Na(110) deposited on Pd2Si(0001) / ML-r2SCAN+rVV10 (remark: this method failed a lab check) / contact angle 0 degrees
Tl(0001) deposited on YTaO4(010) / ML-r2SCAN+rVV10 (remark: this method failed a lab check) / contact angle 99 degrees